Task: estimate the ML-r2SCAN result for SrCu2Zr2 (Aem2).
Answer: product of resistivity and electron mean free path along the most favourable axis 17.1 ×10⁻¹⁶ Ω m²